Properties predicted by machine learning for materials that may not exist:

Calculations on Yb2In2Sb3 (C2/m) with ML-r²SCAN+rVV10 yield an elastic constant C12 of 30 GPa.